Ga₇Cd₃Te₇AsI₁₀ (Cm, no. 8); ML-r2SCAN+D4; bulk modulus B_0 17.9 GPa